Estimates for ideal, clean interfaces

formula  functional  remark  work of separation [J/m²]
trigonal Ho2O2Se(01-11)/orthorhombic LaGaO3(100) junction  estimated r²SCAN+rVV10  -  1.2
I4/mcm TiSb2(101) on P42/mnm MoO2(100)  estimated r²SCAN+rVV10  -  1.2
tetragonal TaTe4(100)/cubic CdTe(100) junction  estimated r²SCAN+rVV10  this method failed a lab check: work of separation  0.3
hexagonal Zr5Si3(10-10)/hexagonal CaP(10-10) junction  estimated r²SCAN+rVV10  this method failed a lab check: work of separation  3.1
cubic YZn(100)/fcc Al(100) junction  estimated r²SCAN+rVV10  -  2.5
bcc Ta(100)/cubic Mo3Si(100) junction  estimated r²SCAN+rVV10  -  4.8
orthorhombic PtSi(101)/tetragonal AgYTe2(101) junction  estimated r²SCAN+rVV10  this method failed a lab check: work of separation  1.4
cubic LuNiSb(100)/pyrite-type RuSe2(100) junction  estimated r²SCAN+rVV10  -  2.1
P4/nmm Ta2Se(001) on R-3 BaSnF6(10-10)  estimated r²SCAN+rVV10  this method failed a lab check: work of separation  0.3
cubic Mg2Sn(111)/cubic Rb2TeCl6(111) junction  estimated r²SCAN+rVV10  -  0.6
hexagonal Li3As(0001)/fluorite CaF2(111) junction  estimated r²SCAN+rVV10  -  0.6
cubic BaF2(110)/trigonal Te(10-10) junction  estimated r²SCAN+rVV10  -  0.3
R-3c NdAlO3(01-12) on I-42m Cu2HgSiTe4(001)  estimated r²SCAN+rVV10  -  0.9
Im-3m Ta(100) on Fm-3m Rb2O(110)  estimated r²SCAN+rVV10  this method failed a lab check: work of separation  1.7
hexagonal NiAs(10-10)/cubic Ta3Al2C(110) junction  estimated r²SCAN+rVV10  -  2.9
tetragonal FePt(001)/trigonal HfSe2(0001) junction  estimated r²SCAN+rVV10  this method failed a lab check: work of separation  1.1